Rough figures, taken from calculations and perturbed at random.

Estimated (2-/1-) thermodynamic transition level below the conduction band edge for the O vacancy neighboring a C substitutional on O (VO–CO) in alpha-quartz silica (P3_221) (remark: C_O–v_O(-1) has rearranged away from the named sites; C_O–v_O(-2) has rearranged away from the named sites) (approximate HSE): about 1.11 eV.
The approximate r2SCAN+rVV10 data give the work per unit area to separate the interface into two free surfaces for hexagonal La(0001) on a Ba3Nb2O8(0001) substrate (remark: this method failed a lab check: work of separation) as about 0.3 J m-2.
Q: What is the approximate PBE0 (4-/2-) thermodynamic transition level above the valence band edge for a Ta substitutional on Hf neighboring an Al substitutional on Hf (TaHf–AlHf) in ordered Hf0.5Zr0.5O2 (Pc, modeled as an ordered alloy) (remark: some electrons of Al_Hf–Ta_Hf(-4) may be the host's own; Al_Hf–Ta_Hf(-4) may not be converged)? A: 5.67 eV.
Checked the approximate PBE0 (1+/2+) thermodynamic transition level above the valence band edge for a Mg substitutional on Ge (MgGe) in alpha-quartz germanium dioxide (P3_121) (remark: the host may rearrange around Mg_Ge(+1); the host may rearrange around Mg_Ge(+2)) and got about 1.08 eV.
The approximate r2SCAN+rVV10 with HSE06 band edges value of the valence-band edge of Bi2Se3 above that of SiH for SiH/Bi2Se3 bilayer (remark: this method failed a lab check: barrier for holes) is about -0.70 eV.
The approximate r²SCAN result for the migration barrier for 3D diffusion of vacancy-mediated F diffusion on the O sublattice in Sc2O3 (scandium oxide) (Ia-3, bixbyite, charge state +1) (remark: At the highest saddle the closed shell isn't the lowest electronic state) is about 2.2 eV.
At the approximate HSE level, the metastable (4+/5+) thermodynamic transition level below the conduction band edge for a P substitutional on N neighboring a Be substitutional on Ga (PN–BeGa) in wurtzite gallium nitride (P6_3mc) (remark: Be_Ga–P_N(+5) can rearrange into a lower defect; Be_Ga–P_N(+5) has rearranged away from the named sites; Be_Ga–P_N(+5) may not be converged; Be_Ga–P_N can rearrange into a lower defect) is about 2.6 eV.
System: SiC(110) (F-43m) on Bi4Si3O12(110); functional: approximate r2SCAN+rVV10 with HSE06 band edges; valence-band edge of SiC above that of Bi4Si3O12: about 1.45 eV.
The approximate r²SCAN prediction for the E(d = 3.61 Å) − E(nearest pair) for q = +3 (lowest found) of a P substitutional on Si neighboring an O substitutional on C (PSi–OC) in 4H-silicon carbide is about -0.77 eV.
The approximate r²SCAN prediction for the dopant energy on the Al sublattice deep inside Al0.25Ga0.75As, relative to the primary interface site of interfacial Be occupying Al or Ga lattice sites in the Al0.25Ga0.75As/GaAs(001) heterostructure (at a coverage of 1.56 × 10¹⁴ atoms cm⁻²) is about 0.0 eV.
Our approximate HSE estimate of the Eb for neutral defects (positive if bound) for interstitial F neighboring a Mg substitutional on Zr (F_i–Mg_Zr) in monoclinic zirconia (remark: Mg_Zr–F_i(-1) can rearrange into a lower defect; Mg_Zr–F_i can rearrange into a lower defect; the host may rearrange around F_i(0); F_i can rearrange into a lower defect) is about 0.52 eV.
